Neural-network predictions:

an ML model of a dielectric-dependent hybrid + SOC gives β-In0.5Ga1.5O3/β-Al0.25Ga1.75O3 on β-Ga2O3(010) (remark: this method failed a lab check) an electron barrier from the first layer into the second of 0.7 eV.